Estimates, from a fitted model

For each compound: ML-estimated static dielectric constant; ML-estimated atomic volume [Å³]; ML-estimated Debye temperature [K]
SmTbO3 | 21.7 14.54 398
Sr4Nb2O9 | 16.0 15.19 410
CaMnPt2O6 | 13.0 11.71 367
BaLaO3 | 30.5 18.12 312
YbScO₃ | 23.1 12.00 496
Cd4Ho6O13 | 14.4 14.58 334
RuTaO4 | 27.7 11.03 477
Cu₁.₉₂O₀.₉₆N₀.₀₆F₀.₀₆ | 7.6 13.00 200
Li2WS4 (space group Pnma) | 6.8 22.8 202
Ba₂TbNbCe₀.₀₁₇₅Sm₀.₀₀₀₅O₆.₀₃₆ | 41.2 15.20 422
La₂Ti₂SiTe₉ | 23.3 29.7 180
Ba₂Zr₇S₁₆ | 24.9 23.1 290
Ga₀.₄Fe₂.₆O₄ | 17.6 10.41 538
Ba2DyNb0.08Ta0.92Ce0.018S6.04 | 38.2 24.9 254
Ca₀.₀₁Sr₀.₉₉Se₁₀O₁₅ | 9.3 16.50 239
Tm₂CN₂O₂ | 10.6 13.39 313